## tetragonal Y (space group I4/mmm), palladium dissolved at low concentration
ML-r²SCAN results
heat of solution from its element: -1.12 eV

## body-centered cubic Mg, zinc dissolved at low concentration
ML-r²SCAN results
heat of solution from its element: 0.01 eV

## rhombohedral Sb (space group R-3m), oxygen dissolved at low concentration
ML-r2SCAN+rVV10 results
heat of solution from its element: -0.12 eV

## face-centered cubic Au, aluminum dissolved at low concentration
ML-r²SCAN results
heat of solution from its element: -0.82 eV

## Pd (space group Fm-3m), dilute Mn solute
ML-r²SCAN results
heat of solution from its element: -1.64 eV

## beta-Ca, tin dissolved at low concentration
ML-r²SCAN results
heat of solution from its element: -1.38 eV

## A15 W, gallium dissolved at low concentration
ML-r²SCAN results
heat of solution from its element: 0.50 eV

## cubic Mo (space group Im-3m), zinc dissolved at low concentration
ML-r²SCAN results
heat of solution from its element: 0.47 eV